# Values estimated by a neural network for known or invented materials

With ML-HSE06 hybrid DFT, we obtain for a Nb substitutional on Hf in ordered Hf0.5Ti0.5O2 in P2/c, No. 13 (remark: further charges may be stable) a (0/-1) acceptor level above the valence band of 4.0 eV.